Estimated by a model fitted to DFT

interface between Na(110) and calcite-structured MgCO<sub>3</sub>(10−14) | ML-r2SCAN+rVV10 (remark: this method failed a lab check: a work of adhesion's change between two substrates) | work of separation: 0.52 J/m2
Im-3m Na(110) on C2/m Ni3Sn4(20-1) | ML-r2SCAN+rVV10 | work of separation: 1.28 J/m2